According to ML-r2SCAN+rVV10 with HSE06 band edges, a film of Nb(110) on Ca-terminated CaSnO₃(010) has a φ_Bn of -0.04 eV. At the ML-HSE06 level, K₅Pr₄C₄O₁₆Br (I4̄) shows an ε_∞ of 2.93. At the ML-r2SCAN level, the (102) face of magnesium scandium tin nitride MgSc₂SnN₄ (I4̄2m) (from the bulk band edges) shows an ionization potential of 4.79 eV. At the ML-r2SCAN level, the Ti-Pd-Mo compound Ti₂Pd₃Mo (P3̄m1) shows a bare plasma frequency ω_pl of 3.29 eV. According to ML-r2SCAN with HSE06 band edges, As-site Se (Se_As) in magnesium arsenide MgAs₂ (I4₁22) (at the defect's most favorable μ limit) (remark: further charges may be stable) has an energy of defect formation with the Fermi level at the gap centre of 1.43 eV. According to ML-r2SCAN+rVV10, LiVO3 (Pbcm) has a shear modulus of elasticity of 26.5 GPa. According to ML-r2SCAN+D3, amorphous Te46Se54 (remark: a learned potential made the glass) has a formation energy per atom of 0.08 eV per atom. According to ML-r2SCAN+rVV10, a dilute Pt solute in As (R3̄m) has a ΔH_sol (elemental solute reference) of 0.01 eV. At the ML-r2SCAN level, MgB2 on InGaAs2(001) shows an interfacial energy of 0.69 J m-2. At the ML-r2SCAN+rVV10 level, Fr₆Si₄Ni₃Sb₂ (Cmcm) shows a CBM effective mass of 0.76 mₑ. At the ML-r2SCAN level, the lithium manganese iron germanide Li₁₀Mn₂Fe₃Ge₅ (Pmma) shows a shear modulus of elasticity of 39.3 GPa. According to ML-r2SCAN with HSE06 band edges, Sn-site vanadium in SnP₂O₇ (P6₃/m) (remark: further charges may be stable) has a (+1/0) defect level above the top of the valence band of 1.92 eV. At the ML-r2SCAN with HSE06 band edges level, Ca-site Ga (Ga_Ca) in CaMgP₂O₇ (P1̄) (at the defect's most favorable μ limit) (remark: further charges may be stable) shows an energy of defect formation with the Fermi level at the gap centre of 1.39 eV. According to ML-r2SCAN+rVV10, a film of NiAl(110) on LiTaO₃(112̄0) (remark: this method failed a lab check) has a work of separation W_sep of 1.28 J m-2. According to ML-r2SCAN, the (100) face of calcium molybdenum selenide CaMo₃Se₄ (P1̄) has an ionization potential of 3.94 eV. According to ML-r2SCAN, B and Tc on each other's sites in HfTcB2 (Pnma) (charge: 0) has a close anti-site pair energy of 4.65 eV. At the ML-DD-RSH-CAM level, O vacancy in KCoO2 (P-3m1) (remark: further charges may be stable) shows a (+1/0) defect level above the top of the valence band of 2.56 eV. At the ML-r2SCAN+rVV10 level, amorphous Si61Fe39 oxynitride with 22% N (remark: a learned potential made the glass) shows a Young's modulus of 97 GPa. According to ML-r2SCAN, melt-quenched amorphous Si₀.₈₄Al₀.₁₆O₁.₇₂₅N₀.₁₃ (remark: a learned potential made the glass) has an ε_s of 4.45. At the ML-r2SCAN+rVV10 level, amorphous Zn55Ge27W15Ga3 oxide (remark: a learned potential made the glass) shows a Young's modulus of 71 GPa. According to ML-RPBE, the (201̄) face of lanthanum uranium germanide La₂UGe₂ (C2/c) has a NH₂ adsorption energy (RPBE) of -1.14 eV. At the ML-r2SCAN level, the La-Co-Zn compound La₂Co₂Zn₃ (I4₁/amd) shows a shear modulus of elasticity of 25.9 GPa. According to ML-r2SCAN with hybrid band edges, amorphous Ti0.6Zr0.4O1.22N0.52 on 4H-SiC (remark: a learned potential made the glass; this method failed a lab check) has a conduction-band offset ΔE_c (Ti₀.₆Zr₀.₄O₁.₂₂N₀.₅₂ minus 4H-SiC) of -0.80 eV. According to ML-r2SCAN, NiAs2 on ZnS(001) has an interfacial energy of 1.20 J m-2.